Estimated by a model fitted to DFT

ML-predicted HSE06 hybrid DFT gives S migration by the interstitial mechanism in GaAs [F-43m] (zinc-blende, charge +2) a migration barrier of 1.22 eV. ML-estimated HSE06 hybrid DFT gives C on O's site next to Y on Si's site in alpha-quartz SiO2 [P3221] a pairing energy (C(O)′′ + Y(Si)′ ⇌ (C(O)-Y(Si))′′′, isolated defects minus complex) of -1.16 eV. ML-estimated HSE06 hybrid DFT predicts that substitutional phosphorus on the aluminum site neighboring substitutional tin on the aluminum site in θ-aluminum(III) oxide [C2/m, no. 12] (remark: shallow levels aren't counted) has a (+/3+) level relative to the valence band maximum of 3.61 eV. ML-HSE06 hybrid DFT predicts that substitutional boron on the carbon site neighboring substitutional chlorine on the silicon site in 4H-carborundum has a pairing energy (B(C)′ + Cl(Si)•• ⇌ (B(C)-Cl(Si))•, isolated defects minus complex) of 2.44 eV. ML-estimated HSE06 hybrid DFT gives Ba on Hf's site next to Hf on O's site in monoclinic HfO2 [P21/c] a pairing energy (Ba(Hf)′′ + Hf(O)•••••• ⇌ (Ba(Hf)-Hf(O))••••, isolated defects minus complex) of 4.16 eV. ML-predicted HSE06 hybrid DFT predicts that substitutional calcium on the gallium site neighboring substitutional yttrium on the gallium site in wurtzite gallium mononitride [P63mc, no. 186] (remark: shallow levels aren't counted) has a (0/+) level relative to the valence band maximum of 0.11 eV. ML-estimated HSE06 hybrid DFT predicts that Be on Ge's site next to Sc on Si's site in zinc-blende SiGe [F-43m] (an ordered alloy) has a pairing energy (Be(Ge)′′ + Sc(Si)′ + h⁺ ⇌ (Be(Ge)-Sc(Si))′′, isolated defects minus complex) of -0.06 eV. ML-predicted r2SCAN meta-GGA gives arsenic hopping between interstitial positions in zircon-type ZrSiO4 [I41/amd, no. 141] (q=+3) a migration barrier of 1.3 eV.